Surrogate-model predictions

## TaS2 (0001) on top of SrZn2P2 (0001)
estimated r2SCAN+rVV10 results
remark: this method failed a lab check: work of separation
work of separation W_sep: 0.5 J m⁻²

## Ce(001) on Ti2N(101) (anti-rutile structure)
estimated r2SCAN+rVV10 results
remark: this method has passed no lab check, and failed one on pairs that react
work of separation W_sep: 2.8 J m⁻²

## I4/mmm Mn2Au(110) on P212121 ZnO2H2(010)
estimated r2SCAN+rVV10 results
remark: this method failed a lab check: work of separation
work of separation W_sep: 1.4 J m⁻²

## PdCoO2 (0001) on top of Ta2Ni (110)
estimated r2SCAN+rVV10 results
work of separation W_sep: 6.3 J m⁻²

## NaI (110) on top of CuGaSe2 (110)
estimated r2SCAN+rVV10 results
work of separation W_sep: 0.3 J m⁻²

## Rh (111)/Ta-ended ε-TaN-structured TaN (0001) stack
estimated r2SCAN+rVV10 results
remark: this method has passed no lab check, and failed one on pairs that react
work of separation W_sep: 6.8 J m⁻²

## Pt (111) on top of NiMnSb (111)
estimated r2SCAN+rVV10 results
work of separation W_sep: 4.4 J m⁻²

## P4/mmm TiAl(001) on I-42m Cu2ZnSiTe4(001)
estimated r2SCAN+rVV10 results
remark: this method failed a lab check: work of separation
work of separation W_sep: 2.9 J m⁻²

## PtTe (0001) on top of TbHg (111)
estimated r2SCAN+rVV10 results
work of separation W_sep: 2.1 J m⁻²

## Y(0001) on SiO2(101) (α-cristobalite structure)
estimated r2SCAN+rVV10 results
remark: this method failed a lab check: a work of adhesion's change between two substrates
work of separation W_sep: 0.9 J m⁻²

## In4Se3 (100) on top of tetragonal BaTiO3 (100)
estimated r2SCAN+rVV10 results
work of separation W_sep: 0.8 J m⁻²

## CrB (111) on top of ZrAl3 (001)
estimated r2SCAN+rVV10 results
work of separation W_sep: 3.6 J m⁻²

## Fm-3m Yb(111) on Pm-3m FeRh(110)
estimated r2SCAN+rVV10 results
work of separation W_sep: 2.4 J m⁻²

## Rh (111) on top of Ir4Si5 (100)
estimated r2SCAN+rVV10 results
work of separation W_sep: 3.8 J m⁻²

## P63/mmc C(0001) on Cmc21 Si2N2O(010)
estimated r2SCAN+rVV10 results
remark: this method failed a lab check: work of separation
work of separation W_sep: 0.3 J m⁻²

## LaRh (001) on top of Ba3As2O8 (01-12)
estimated r2SCAN+rVV10 results
remark: this method failed a lab check: work of separation
work of separation W_sep: 1.3 J m⁻²

## β-W (100) on top of ScS (100)
estimated r2SCAN+rVV10 results
work of separation W_sep: 3.4 J m⁻²

## I41/amd WB(001) on Fm-3m LaS(100)
estimated r2SCAN+rVV10 results
work of separation W_sep: 2 J m⁻²

## Ni3Ge (111) on top of Sb (01-15)
estimated r2SCAN+rVV10 results
work of separation W_sep: 1.8 J m⁻²

## AlInP2 (100) [zincblende (110)] on top of LaCuOS (102)
estimated r2SCAN+rVV10 results
work of separation W_sep: 1.1 J m⁻²

## PrCd (100) on top of SrHfO3 (010)
estimated r2SCAN+rVV10 results
remark: this method failed a lab check: work of separation
work of separation W_sep: 1.5 J m⁻²

## CoSi2 (111) on top of RbLuSe2 (10-14)
estimated r2SCAN+rVV10 results
remark: this method failed a lab check: work of separation
work of separation W_sep: 0.6 J m⁻²

## P213 RhSi(111) on Pm-3m YB6(111)
estimated r2SCAN+rVV10 results
work of separation W_sep: 2.7 J m⁻²

## VTc (110) on top of Ba2Bi2O5 (011)
estimated r2SCAN+rVV10 results
remark: this method failed a lab check: work of separation
work of separation W_sep: 1.8 J m⁻²